Estimated by a model fitted to DFT

| Formula | Space group | Case | Theory | Remark | Result |
|---|---|---|---|---|---|
| Si2N2O | - | +4 state of S_N–V_N pair, orthorhombic | estimated r2SCAN | - | diffusion barrier 3.37 eV |
| ZnTe | - | diffusing Co interstitials in the 0 charge state, zinc-blende | ML-estimated r2SCAN | - | migration energy 0.31 eV |
| cubic BAs | - | complex of Cd substituting for B and Si on the As site | ML-estimated HSE06 | - | binding energy with the Fermi level at the conduction band's bottom -0.68 eV |
| cuprite Cu2O | - | first-neighbour pair formed by Ca on the Cu sublattice and the F-on-O substitution | ML-predicted HSE06 | shallow levels aren't counted | transition level for +1/0 relative to the VBM 0.3 eV |
| silicon | - | 1NN complex of Be substituting for Si with the Cu_i defect | ML-estimated HSE06 | - | binding energy (positive if they attract) (Fermi level at the conduction band's bottom) 1.03 eV |
| 4H-SiC | P63mc | Sb replacing a Si atom paired with an O atom at an interstitial site | ML-HSE06 | - | neutral-state association energy 0.11 eV |
| CdTe | - | mobile interstitial Sb in the +1 charge state, zinc-blende | ML-predicted r2SCAN | - | long-range migration barrier 0.56 eV |
| monoclinic zirconium dioxide | P21/c, #14 | hafnium substituting for zirconium paired with the vanadium interstitial | surrogate HSE06 | shallow levels aren't counted | transition level above valence band (+2/+1) 3.21 eV |
| C54 TiSi2 | - | Ru on Si moving with a neighbouring V_Si | ML-r2SCAN | - | energy barrier for diffusion (excluding formation) 1.43 eV |
| TiO2 | - | In interstitial carrying total charge +1, rutile | ML-estimated r2SCAN | - | migration barrier 1.18 eV |
| ferroelectric orthorhombic HfO2 | - | nearest-neighbour configuration of a single O interstitial and the Al_Hf substitutional defect | surrogate HSE06 | shallow levels aren't counted | position of the +2/+1 level above the VBM 0.69 eV |
| diamond (C) | - | Cu_i interstitial paired with an extra, interstitial iron atom | ML-estimated HSE06 | - | neutral complex dissociation energy 2.15 eV |